These calculated values have been blurred a little, so none is exact

According to approximate HSE06, the vacancy–La complex (VO–LaHf) in monoclinic HfO2 (space group P2_1/c, monoclinic) has a pairing energy (Fermi level in the middle of the gap, positive = bound) of 1.17 eV.
According to approximate HSE06, Al on Si's site next to interstitial C in diamond cubic Si (space group Fd-3m) (remark: Al_Si–C_i(+1) can rearrange into a lower defect; Al_Si–C_i can rearrange into a lower defect) has a (0/+) level relative to the valence band maximum of 0.48 eV.